{"compound": "CsScF4", "space_group": "Ama2", "method": "ML-r2SCAN meta-GGA", "static permittivity": 7.8}
{"compound": "Ba3GeBi2O8", "space_group": "Pc", "method": "ML-HSE06 hybrid DFT", "static permittivity": 20.8}
{"compound": "ordered GeSe1.5S0.5", "space_group": "P2", "method": "ML-r2SCAN meta-GGA", "static permittivity": 8.4}
{"compound": "Cu3VTe2S2", "space_group": "Cmm2", "method": "ML-r2SCAN meta-GGA", "static permittivity": 9.1}
{"compound": "Na2LaYP4S12", "space_group": "P63/mmc", "method": "ML-r2SCAN meta-GGA", "static permittivity": 9.1}
{"compound": "Cu3TaTe3S", "space_group": "R3m", "method": "ML-HSEsol", "static permittivity": 7.5}
{"compound": "Cr2WO6", "space_group": "P42/mnm", "method": "ML-r²SCAN+U+rVV10, with HSE06's ε∞", "static permittivity": 17.2}
{"compound": "Zr4Be3ZnI24", "space_group": "Cc", "method": "ML-r²SCAN and r²SCAN+rVV10", "static permittivity": 6.6}
{"compound": "BaTiCdS2O2", "space_group": "Pnma", "method": "ML-r²SCAN and r²SCAN+rVV10", "static permittivity": 12.0}
{"compound": "La4Al3InAs8", "space_group": "Cmc21", "method": "ML-r2SCAN meta-GGA", "static permittivity": 22.2}
{"compound": "Sr4Ge3BiP12", "space_group": "P21/c", "method": "ML-r2SCAN meta-GGA", "static permittivity": 16.9}
{"compound": "BaB12H12", "space_group": "P31c", "method": "ML-r2SCAN meta-GGA", "static permittivity": 4.45}
{"compound": "SrCoAs2O7", "space_group": "P21/c", "method": "ML-PBEsol+U", "static permittivity": 8.6}
{"compound": "CaTaO3", "space_group": "P-1", "method": "ML-r²SCAN+U and HSE06", "static permittivity": 18.4}
{"compound": "K3SrFe2(PO4)3", "space_group": "R-3c", "method": "ML-r²SCAN+U, with HSE06's ε∞", "static permittivity": 9.7}
{"compound": "YFeN3", "space_group": "Fdd2", "method": "ML-r²SCAN and HSE06", "static permittivity": 21.2}
{"compound": "K3Na2AuP2", "space_group": "P63/mmc", "method": "ML-r2SCAN meta-GGA", "static permittivity": 12.2}
{"compound": "Rb4Mn3CeO2F10", "space_group": "P4/mmm", "method": "ML-PBEsol+U", "static permittivity": 14.5}
{"compound": "Rb2Li3F5", "space_group": "P-1", "method": "ML-r2SCAN meta-GGA", "static permittivity": 6.7}
{"compound": "AgGaP2S6", "space_group": "C2", "method": "ML-r²SCAN and r²SCAN+rVV10", "static permittivity": 12.2}
{"compound": "Sc2MoSbO8", "space_group": "Cmmm", "method": "ML-r²SCAN+U and HSE06", "static permittivity": 29.4}
{"compound": "Cr3O4Cl", "space_group": "P2/c", "method": "ML-r2SCAN meta-GGA", "static permittivity": 9.2}
{"compound": "La6TaSb2MoO11", "space_group": "Cccm", "method": "ML-r²SCAN+U, with HSE06's ε∞", "static permittivity": 23.0}
{"compound": "CsKAg6O4", "space_group": "Ibam", "method": "ML-r2SCAN meta-GGA", "static permittivity": 8.6}